Calculated results with some random noise added

* SiC, B_Si-V_Si pair in the 0 charge state, 3C, unpaired electrons: 1: approximate r2SCAN hopping barrier for long-range diffusion (in all three dimensions) 7.5 eV
* HfZrO4 (space group Pc), interstitially diffusing H in charge state -1, ordered ferroelectric: approximate r2SCAN hopping barrier for long-range diffusion (along [0 0 1]) 0.71 eV
* monoclinic ZrO2, Fe in interstitial configuration [+3], unpaired electrons: 3: approximate r2SCAN (remark: If the spin changes on the way, to 5 unpaired electrons, the barrier in r2SCAN could be as low as 2.87 eV; If the spin changes on the way, to 5 unpaired electrons, the barrier in HSE06 could be as low as 2.59 eV) migration barrier (along [1 0 1]) 2.84 eV
* HfO2 (space group Pca21), migration of interstitial Ca, polar orthorhombic, charge +2: approximate r2SCAN (remark: r2SCAN's barrier changed by +0.47 eV from the smaller supercell to the larger, so it may not be converged in the cell's size) migration barrier (along [0 0 1]) 2.26 eV
* BAs (space group F-43m), Ga_i carrying total charge +1, zinc-blende: approximate HSE06 (remark: r2SCAN's barrier changed by -0.38 eV from the smaller supercell to the larger, so it may not be converged in the cell's size; In r2SCAN a form with the displaced host atom further from the guest, or the host further rearranged, lies up to 0.8 eV below the lowest compact form; The lowest form's or the saddle's largest moves, in the smaller cell and then in HSE06, add up to over 0.8 Å, so HSE06's value is less sure) activation energy for migration (in all three dimensions) 1.05 eV
* YOF (space group R-3m), Ga migration by the vacancy mechanism, rhombohedral, on Y's site, paired with a vacancy of Y, charge -3: approximate HSE06 activation energy for migration (within the (0 0 1) plane) 3.19 eV
* wurtzite AlN, Y(Al) diffusing via V(Al) in charge state -3: approximate r2SCAN hopping barrier for long-range diffusion (within the (0 0 1) plane) 3.13 eV
* Ga2O3, interstitial Be atom with charge +2, β-phase: approximate HSE06 migration enthalpy (along [0 1 0]) 0.95 eV
* bulk 2H-WSe2, mobile interstitial Fe, q = +1, unpaired electrons: 3: approximate r2SCAN migration barrier (within the (0 0 1) plane) 0.6 eV
* NiSi2 (space group Fm-3m), Al substituting Ni and migrating via a Ni vacancy, fluorite-type: approximate r2SCAN (remark: In r2SCAN the search met a form with two or more host atoms on other elements' sites, 3.2 eV under the path's top) hopping barrier for long-range diffusion (in all three dimensions) 3.59 eV
* Y2O3, +2 state of the interstitial Pd atom, bixbyite, unpaired electrons: 2: approximate r2SCAN (remark: If the spin changes on the way, to 0 unpaired electrons, the barrier in r2SCAN could be as low as 1.27 eV; If the spin changes on the way, to 0 unpaired electrons, the barrier in HSE06 could be as low as 1.28 eV) migration enthalpy (in all three dimensions) 1.67 eV
* AlAs (space group F-43m), interstitial Ru atoms [0], zinc-blende, unpaired electrons: 2: approximate r2SCAN migration energy (in all three dimensions) 2.38 eV